Output of a DFT surrogate for materials that may not exist.

Formula & Space group & System & Functional & Result \\
\hline
NaCrHfS4 & P2/m & (001) surface & an ML model of the study of adsorption in HSE06 (starting from r2SCAN+rVV10's structures) & HSE06 adsorption energy of H 1.10 eV \\
LaCu$_{2}$Pt$_{3}$(10-10) surface & P6/mmm & - & ML-RPBE & RPBE adsorption energy of CO -1.57 eV \\